ML-r2SCAN+rVV10 with HSE06 band edges gives the Co2Si(100) [Pnma]/GaP(100) [F-43m] interface (remark: this method failed a lab check) a φBn of 1.54 eV.
ML-r2SCAN+rVV10 with HSE06 band edges predicts that the Ti3Se4(10-10) [P63/m]/Bi2Te2S(0001) [R-3m] interface, coincidence cell 2 (remark: this method failed a lab check) has a φBn of -0.78 eV.